ML estimates for real and hypothetical materials.

ML-r²SCAN with HSE06 band edges run on orthorhombic barium magnesium fluoride (BaMgF₄) (Cmc2₁, no. 36), Li incorporated on the Mg sublattice (remark: further charges may be stable) finished: transition level above valence band (0/-1) = 2.5 eV
ML-HSE06 run on monoclinic gallium titanium oxide (Ga₄TiO₈) (C2/m, no. 12), Cr incorporated on the Ti sublattice (remark: further charges may be stable) finished: transition level above valence band (0/-1) = 1.9 eV
ML-DD-RSH-CAM run on tetragonal barium lanthanum iron sulfide (BaLa₂FeS₅) (I4/mcm, no. 140), C incorporated on the Fe sublattice (remark: further charges may be stable) finished: transition level above valence band (0/-1) = 1.5 eV
ML-r²SCAN+rVV10 with HSE06 band edges run on rhombohedral SbI₃ (R3̄, no. 148), Al incorporated on the Sb sublattice (remark: further charges may be stable) finished: transition level above valence band (0/-1) = 2.5 eV
ML-r²SCAN with HSE06 band edges run on BaLi2O2 (I41/amd), P on O's site (remark: further charges may be stable) finished: transition level above valence band (0/-1) = 2.6 eV
ML-r²SCAN with HSE06 band edges run on MgV2Te2O10 (P-1), V vacancy (remark: further charges may be stable) finished: transition level above valence band (0/-1) = 1.3 eV
ML-r²SCAN with HSE06 band edges run on monoclinic hafnium zirconium oxide (HfZrO₄) (P2₁, no. 4), Al incorporated on the Zr sublattice (remark: further charges may be stable) finished: transition level above valence band (0/-1) = 1.1 eV
ML-r²SCAN+rVV10 with HSE06 band edges run on rhombohedral tungsten molybdenum sulfide (WMoS₄) (R3m, no. 160), Sb incorporated on the S sublattice (remark: further charges may be stable) finished: transition level above valence band (0/-1) = 0.1 eV